Ca3Zn3(PO4)4 (C2/c) was studied in ML-r2SCAN+U, where its total magnetic moment per atom equals 0.000 μB/atom.
Within ML-r2SCAN+rVV10, Y₄Se₃Po (Cmmm) is found to have a reflectivity at 633 nm of 55.1 %.
Within ML-r2SCAN+rVV10 and HSE06, matlockite-type GdOCl is found to have an ionic part of the relative permittivity of 10.7.
Within ML-DD-r2SCANH with spin-orbit coupling, Pb2Y2O7 (Fd-3m) is found to have a minimum direct energy gap less the fundamental gap with the dielectric-dependent hybrid DD-r²SCANH of 0.019 eV.
lanthanum germanide (LaGe₃) (R3̄m) was studied in ML-r²SCAN, where its interband part of Im ε(ω) at a photon energy of 1.5 eV equals 31.8.
TcIn₁₅Al₁₆Bi₃₁Te (Cm) was studied in ML-r2SCAN+rVV10, where its atomic volume equals 32.3 A^3/atom.
CaMg₃H₄S₄I₄ (R3̄c) was studied in ML-r2SCAN shifted to the HSE06 gap, where its refractive index n (λ = 589 nm) equals 2.03.
Sc₄GeS₄ (I4/m) was studied in ML-r²SCAN, where its Debye characteristic temperature equals 447 K.
Within ML-PBEsol+U, cesium lutetium nickel oxide (Cs₅LuNi₄O₁₀) (I4̄) is found to have an ionic part of the relative permittivity of 6.7.
Within ML-r2SCAN+rVV10, melt-quenched amorphous Si–Na–O–N (32.6 at.% Si, 7.1 at.% Na, 43.4 at.% O and 16.9 at.% N) (remark: a learned potential made the glass) is found to have a mean bond length of 1.842 Å.
Pm on the Y site in strontium yttrium sulfide (SrY₂S₄) (Pnma) (growth conditions giving the lowest defect formation energy) was studied in ML-r2SCAN with HSE06 band edges (remark: further charges may be stable), where its defect formation energy of the +2 charge state for E_F at the valence band edge equals 0.60 eV.
intermetallic Sc₂Au₂Ga₃ (C2/m) was studied in ML-r²SCAN, where its interband part of Im ε(ω) at a photon energy of 1.5 eV equals 28.6.
Within ML-r²SCAN, intermetallic Ga₃Co₃Cu₂Ni₄ (C2/m) is found to have an interband part of Im ε(ω) at a photon energy of 0.5 eV of 71.
YCuIrGa2 (I-4m2) was studied in ML-r²SCAN, where its Debye characteristic temperature equals 259 K.
intermetallic CrMn₄Co₃ (P4/mmm) was studied in ML-r²SCAN, where its reflectivity at 450 nm equals 54.7 %.
HoAlZn2FePt10 (P1) was studied in ML-r²SCAN (remark: 4f levels left out), where its predicted SOC-corrected band gap equals 0.00 eV.